ML estimates for possibly hypothetical materials.

Within ML-r²SCAN+rVV10, YScSe3 in Pnma is found to have a me* of 1.1 m_e.